{"formula": "Co3IrO6", "sg": "Cmm2, no. 35", "case": "sulfur at the oxygen position, at the allowed chemical potentials that minimize its formation energy", "xc": "ML-r2SCAN with HSE06 band edges", "remark": "further charges may be stable", "defect formation energy at mid-gap [eV]": 2.91}
{"formula": "Zn2SiO4-II", "case": "interstitial nickel atom", "xc": "an ML model of the study of a defect (r2SCAN, against HSE06's band edges)", "remark": "further charges may be stable", "mid-gap defect formation energy in the most favourable chemical-potential limit [eV]": 2.08}
{"formula": "NaZn3AlS5", "sg": "P212121, no. 19", "case": "calcium at the sodium position, at the allowed chemical potentials that minimize its formation energy", "xc": "ML-r2SCAN+rVV10 with HSE06 band edges", "remark": "further charges may be stable", "defect formation energy at mid-gap [eV]": 0.21}
{"formula": "CdZnTe2", "sg": "P3m1, no. 156", "case": "antisite tellurium on the zinc sublattice, at the allowed chemical potentials that minimize its formation energy", "xc": "ML-r2SCAN+rVV10 with HSE06 band edges", "remark": "further charges may be stable", "defect formation energy at mid-gap [eV]": 1.39}
{"formula": "SnAsO3F", "sg": "P21/c, no. 14", "case": "oxygen self-interstitial, at the allowed chemical potentials that minimize its formation energy", "xc": "ML-r2SCAN+rVV10 with HSE06 band edges", "remark": "further charges may be stable", "defect formation energy at mid-gap [eV]": 1.47}
{"formula": "MgS", "sg": "R3m", "case": "Al on Mg's site, in the growth that favours it most", "xc": "ML-r2SCAN with HSE06 band edges", "remark": "further charges may be stable", "defect formation energy at mid-gap [eV]": -0.59}
{"formula": "Ag2HgSiTe4", "sg": "I-4, no. 82", "case": "aluminum at the silicon position, at the allowed chemical potentials that minimize its formation energy", "xc": "ML-r2SCAN+rVV10 with HSE06 band edges", "remark": "further charges may be stable", "defect formation energy at mid-gap [eV]": 0.10}
{"formula": "Sc4C3", "sg": "I-43d, no. 220", "case": "interstitial fluorine atom, at the allowed chemical potentials that minimize its formation energy", "xc": "ML-r2SCAN with HSE06 band edges", "remark": "further charges may be stable", "defect formation energy at mid-gap [eV]": 2.76}
{"formula": "Mg2ZnO3", "sg": "P-3m1, no. 164", "case": "interstitial phosphorus atom", "xc": "an ML model of the study of a defect (r2SCAN, against HSE06's band edges)", "remark": "further charges may be stable", "mid-gap defect formation energy in the most favourable chemical-potential limit [eV]": 6.37}
{"formula": "Ba18Sr9TeO26", "sg": "R32", "case": "Te vacancy, in the growth that favours it most", "xc": "ML-r2SCAN with HSE06 band edges", "remark": "further charges may be stable", "defect formation energy at mid-gap [eV]": -0.87}
{"formula": "Sr3Sc2O6", "sg": "I4/mmm, no. 139", "case": "chlorine at the oxygen position, at the allowed chemical potentials that minimize its formation energy", "xc": "ML-r2SCAN with HSE06 band edges", "remark": "further charges may be stable", "defect formation energy at mid-gap [eV]": 0.26}
{"formula": "RuP2", "sg": "Pnnm", "case": "Rh on P's site, in the growth that favours it most", "xc": "ML-r2SCAN with HSE06 band edges", "remark": "further charges may be stable", "defect formation energy at mid-gap [eV]": 2.46}
{"formula": "MgTe", "sg": "P63/mmc", "case": "Zn on Mg's site, in the growth that favours it most", "xc": "ML-r2SCAN+rVV10 with HSE06 band edges", "remark": "further charges may be stable", "defect formation energy at mid-gap [eV]": 0.75}
{"formula": "HfS2", "sg": "R-3m", "case": "Mg on Hf's site, in the growth that favours it most", "xc": "ML-r2SCAN+rVV10 with HSE06 band edges", "remark": "further charges may be stable", "defect formation energy at mid-gap [eV]": 1.35}
{"formula": "GeSiO4", "sg": "P3121", "case": "F on O's site, in the growth that favours it most", "xc": "ML-r2SCAN with HSE06 band edges", "remark": "further charges may be stable", "defect formation energy at mid-gap [eV]": 0.90}
{"formula": "Ba3SiO5", "sg": "I4/mcm, no. 140", "case": "bromine at the oxygen position, at the allowed chemical potentials that minimize its formation energy", "xc": "ML-r2SCAN with HSE06 band edges", "remark": "further charges may be stable", "defect formation energy at mid-gap [eV]": 1.54}